Estimated by a model fitted to DFT

According to ML-predicted r²SCAN+rVV10, F-43m CuBr(110) on P4/nmm PrOCl(001) has a separation work of 0.2 J m⁻².
According to ML-predicted r²SCAN+rVV10, cubic Laves phase YNi2(111) on a cubic lanthanum(100) substrate has a separation work of 2.4 J m⁻².
At the ML-predicted r²SCAN+rVV10 level, the tetragonal zirconia-structured hafnium oxide (001)–antimony(0001) interface (remark: this method failed a lab check: a work of adhesion's change between two substrates) shows an ideal work of separation (W_sep) of 0.3 J m⁻².
According to ML-predicted r²SCAN+rVV10, cubic calcium selenide (100) on a cubic cobalt(II) oxide (100) substrate has a separation work of 0.6 J m⁻².
At the ML-predicted r²SCAN+rVV10 level, cubic zinc telluride (110) on a half-Heusler YNiSb(110) substrate shows a separation work of 1.6 J m⁻².
According to ML-predicted r²SCAN+rVV10, orthorhombic distrontium silicide (001) on a hexagonal zinc oxide (11-20) substrate has a separation work of 1.4 J m⁻².
At the ML-predicted r²SCAN+rVV10 level, the Re-terminated rhenium diboride (0001)–nickel monoaluminide (110) interface (remark: this method has passed no lab check, and failed one on pairs that react) shows an ideal work of separation (W_sep) of 4.5 J m⁻².
According to ML-predicted r²SCAN+rVV10, cubic iron(111) on a tetragonal CuAu(001) substrate has a separation work of 3.8 J m⁻².
According to ML-predicted r²SCAN+rVV10, tetragonal Ti4O5(100) on a cubic ZrRu(111) substrate has a separation work of 3.6 J m⁻².
According to ML-predicted r²SCAN+rVV10, C2/m TiO(001) on R-3m RbYS2(10-14) (remark: this method failed a lab check: work of separation) has a separation work of 1.3 J m⁻².
According to ML-predicted r²SCAN+rVV10, D019 trititanium aluminide (10-10) on a cubic nickel monoaluminide (111) substrate has a separation work of 4.1 J m⁻².
At the ML-predicted r²SCAN+rVV10 level, I-4 Cu2ZnSnS4(100) on P-31m CaSb2O6(10-12) shows a separation work of 1.1 J m⁻².
According to ML-predicted r²SCAN+rVV10, face-centered cubic palladium(100) on an orthorhombic Nb5B6(010) substrate has a separation work of 5 J m⁻².
According to ML-predicted r²SCAN+rVV10, orthorhombic SrSi6N8(010) on a monoclinic indium tantalate (010) substrate has a separation work of 1.6 J m⁻².
At the ML-predicted r²SCAN+rVV10 level, tetragonal PrSF(001) on a cubic silver bromide (100) substrate shows a separation work of 0.9 J m⁻².
According to ML-predicted r²SCAN+rVV10, anti-ThCr2Si2-type Gd2BiO2(101) on a monoclinic yttrium disilicate (010) substrate (remark: this method failed a lab check: work of separation) has a separation work of 1.9 J m⁻².
According to ML-predicted r²SCAN+rVV10, Cu(001) on Ni2Si(101) (Co2Si structure) (remark: this method has passed no lab check, and failed one on pairs that react) has an ideal work of separation (W_sep) of 3.4 J m⁻².
At the ML-predicted r²SCAN+rVV10 level, cubic Laves phase YNi2(110) on a trigonal dititanium oxide (0001) substrate shows a separation work of 4.4 J m⁻².
At the ML-predicted r²SCAN+rVV10 level, Ir(001) on MgB-ended MgB2(10−14) (aluminium diboride structure) (remark: this method has passed no lab check, and failed one on pairs that react) shows an ideal work of separation (W_sep) of 4.2 J m⁻².
At the ML-predicted r²SCAN+rVV10 level, body-centered cubic niobium(110) on an orthorhombic thorium disulfide (100) substrate (remark: this method failed a lab check: work of separation) shows a separation work of 2.3 J m⁻².
According to ML-predicted r²SCAN+rVV10, P63mc CdS(0001)A on P-3m1 MgO2H2(0001) has a separation work of 0.3 J m⁻².
According to ML-predicted r²SCAN+rVV10, cubic V3Ge(111) on a tetragonal tantalum phosphide (101) substrate has a separation work of 4.3 J m⁻².
At the ML-predicted r²SCAN+rVV10 level, F-43m TiPtGe(110) on Fd-3m ZnRh2O4(110) shows a separation work of 4.2 J m⁻².
At the ML-predicted r²SCAN+rVV10 level, the pentamolybdenum trisilicide (101)–tungsten(110) interface (remark: this method has passed no lab check, and failed one on pairs that react) shows an ideal work of separation (W_sep) of 5 J m⁻².